Estimates, from a fitted model

Mn$_3$Co$_{0.99}$Fe$_{0.01}$N$_{0.74}$ is characterized by a room-temperature ML-estimated Young's modulus of 165 GPa. Ru$_{0.87}$Ge$_{0.13}$ is characterized by a room-temperature ML-estimated Young's modulus of 352 GPa. Zn$_3$Bi$_2$ is characterized by a room-temperature ML-estimated Young's modulus of 34.4 GPa.